Formula	Space group	System	Theory	Remark	Result
amorphous AsSbTeSe (atomic ratio As:Sb:Te:Se = 17:30:11:42)	-	-	ML-r2SCAN+rVV10	a learned potential made the glass	density 5.21 g/cc
CoSi2 (110)/Rb2PtC2 (10-10) interface	-	-	ML-r2SCAN+rVV10 with HSE06 band edges	this method failed a lab check	n-SBH 1.43 eV
CsAg3S2	C2/m	Ba on Cs's site	ML-DFT-HSE06	further charges may be stable	(0/+) thermodynamic transition level above the valence band edge 1.22 eV
CaI2 (0001) on top of CdF2 (110)	-	-	ML-r2SCAN+rVV10 with HSE06 band edges	-	valence-band offset (film minus the substrate) 1.80 eV
Ti7Ge	Pmmn	(100) surface	ML-RPBE	-	H adsorption energy (RPBE) -1.09 eV
film of Ag (001) on SnO2 (101)	-	-	ML-r2SCAN+rVV10	this method failed a lab check	ideal work of separation (W_sep) 1.35 J/m²
InxGa1−xAs (x = 0.8125)/AlAs1−xSbx (x = 0.9375) (substrate: InP(001))	-	-	ML-HSE06 with spin–orbit coupling	this method failed a lab check	valence-band offset (first layer minus the second layer) -0.33 eV
CaAlO4B	Ccc2, #37	Si dopant on an Al site (Si_Al), at the allowed chemical potentials that minimize its formation energy	ML-r2SCAN with HSE06 band edges	further charges may be stable	defect formation energy with EF halfway between the VBM and CBM -0.52 eV
InxAl1−xAs (x = 0.1875)/AlxGa1−xAs (x = 0.75) (substrate: Si(110))	-	-	ML-HSE06 with spin–orbit coupling	this method failed a lab check	valence-band offset (first layer minus the second layer) 0.07 eV
Ca3Ge2O7	Cmc2_1, #36	-	ML-TASK	-	predicted Eg 4.45 eV
ZrGa8O14	Pmc2_1, #26	-	ML-DFT-r2SCAN	-	rigidity modulus 54 GPa
Hf2Ta5W6	R-3m	-	ML-DFT-r2SCAN	-	bulk modulus B 225 GPa
MgLa2O2Se2	P-4m2, #115	-	ML-DFT-r2SCAN	-	bulk modulus B 68 GPa
amorphous SiAsTeSe (atomic ratio Si:As:Te:Se = 46:11:28:15)	-	-	ML-r2SCAN+D3	a learned potential made the glass	formation energy per atom (ΔEf) -0.06 eV atom⁻¹
TaB2/AlN (000-1)	-	-	ML-DFT-r2SCAN	-	interfacial energy γ 1.58 J/m²
Pa2LiK3Se6	C2/m, #12	vacancy on the Pa sublattice (V_Pa), at the allowed chemical potentials that minimize its formation energy	ML-r2SCAN with HSE06 band edges	further charges may be stable	defect formation energy with EF halfway between the VBM and CBM 1.49 eV
KSb2O8As	C2/c, #15	-	ML-DFT-r2SCAN	-	electron band mass 0.43 m₀
CaAlSbS	R3m	-	ML-DFT-r2SCAN	-	electron band mass 0.36 m₀
HfGaLa3S7	P6_3, #173	-	ML-DFT-r2SCAN	-	electron band mass 1.14 m₀
MoO2As	P-1, #2	-	ML-DFT-HSE06	-	predicted Eg 0.00 eV
6H-perovskite Ir2BiBa3O9	-	-	ML-DFT-r2SCAN	-	electron band mass 7.7 m₀
NaNiSO4F	P-1, #2	300 K	ML-r2SCAN+U	-	lattice thermal conductivity κ_pure of isotopically pure material 1.59 W/m·K
PbF2 (111) with a Ni2Si (101) overlayer, coincidence cell 3	-	-	ML-r2SCAN+rVV10	this method failed a lab check	separation work 0.84 J/m²
GaZnCuS3	C222_1, #20	-	ML-DFT-r2SCAN	-	electron band mass 0.198 m₀